compound	space group	functional	bulk resistivity times mean free path along the axis where the product is largest [×10⁻¹⁶ Ω m²]
tetragonal praseodymium palladium rhodium silicide PrPdRhSi₂	I-4m2	ML-DFT-r2SCAN	16.2
trigonal CTaTe₂Zr	P3m1	ML-r2SCAN+rVV10	168
tetragonal Au₆Ba₄Rh₉Zn₄Zr	P4/mmm	ML-DFT-r2SCAN	51
tetragonal Hf-Ru-Al compound HfRu₅Al₄	P4/mmm	ML-DFT-r2SCAN	13.4